These calculated values have been blurred a little, so none is exact.

Property: binding energy (positive if bound) for neutral pair from neutral constituents; system: the strontium-titanium pair (SrHf–TiHf) in hafnium oxide (HfO2) (Pca21, No. 29) (remark: the host may rearrange around Sr_Hf–Ti_Hf(0)); approximate DFT-HSE06 value: about 1.6 eV.
With the approximate DFT-HSE06 functional, the binding energy (positive if bound) for neutral pair from neutral constituents for the fluorine-vacancy pair (FO–VSi) in hafnon (hafnium silicate) (remark: the host may rearrange around F_O–v_Si(0); F_O–v_Si can rearrange into a lower defect; v_Si(0) can rearrange into a lower defect; v_Si can rearrange into a lower defect) works out to 6.51 eV.
Note on the lanthanum-magnesium pair (LaZr–MgZr) in monoclinic zirconia (remark: the host may rearrange around La_Zr–Mg_Zr(0)): binding energy (positive if bound) for neutral pair from neutral constituents with approximate DFT-HSE06 is 0.9 eV.
Turning to the germanium-germanium pair (GeC–GeC) in cubic diamond (carbon), the approximate DFT-HSE06 binding energy (positive if bound) for neutral pair from neutral constituents amounts to -2.75 eV.
